Formula, Symmetry, Case, Method, Remark, Result
monolayer PdSe2 on VSe2, -, -, ML-r2SCAN+rVV10 with HSE06 band edges, this method failed a lab check, n-type Schottky barrier 1.44 eV
Zn15PdO16 (201), Cm, from the bulk band edges, ML-r²SCAN, -, ionization potential (IP) 5.40 eV